Machine-learning estimates, not calculations

According to ML-predicted DFT-HSE06, a pair made of a Mn dopant on an Al site and a Ti dopant on an Al site in AlN (remark: shallow levels aren't counted) has a charge-state transition level (−1/−2) referenced to the VBM of 5.53 eV.
According to estimated DFT-HSE06, a pair made of a C dopant on an O site and a Ca dopant on a Sn site in rutile SnO2 (remark: shallow levels aren't counted) has a charge-state transition level (+2/0) referenced to the VBM of 2.45 eV.
At the surrogate DFT-r2SCAN level, Pt migration by the interstitial mechanism in ZrSiO4 in I41/amd (zircon-type, charge 0) shows a migration barrier of 0.61 eV.
According to ML-DFT-HSE06, a pair made of a Ba dopant on an In site and a Lu dopant on an In site in InP has an Eb for (Ba_In–Lu_In) (q = +1) formed from Ba_In (q = +1) + Lu_In (q = 0) (positive means attraction) of 0.09 eV.